Properties predicted by machine learning for real and hypothetical materials:

According to ML-r2SCAN+rVV10, Ge1 Ir6 Sb1 Te8 Y16 in No. 166 has a rms Fermi velocity of 3.40 ×10⁵ m/s.
According to ML-r2SCAN+rVV10, NiAl(110) bonded to B-terminated TiB2(0001) (remark: this method failed a lab check) has a work of adhesion (at most twice the metal's surface energy) of 4.04 J/m².
According to ML-HSE06+D3, GdRhO3 in R-3 has a predicted band gap with spin-orbit coupling of 3.16 eV.
According to ML-r²SCAN, V3Ni4Ga2 in P-3m1 has a log moment slope with log volume of 1.86.
At the ML-r²SCAN level, Cd2LaCu2TaO8 in P4/mmm shows a hole mass (in the ab plane) of 0.50 m_e.
At the ML-r²SCAN level, Ho1 K3 O9 Si3 in No. 2 shows a Young's modulus of 93 GPa.
According to ML-r2SCAN+rVV10, Co6 Mn3 Se2 Te6 Ti1 in No. 12 has an elastic constant (C11) of 93 GPa.
According to ML-r²SCAN, Co18 Cr1 Mn2 Nb5 Sc10 in No. 1 has a log moment slope with log volume of 1.17.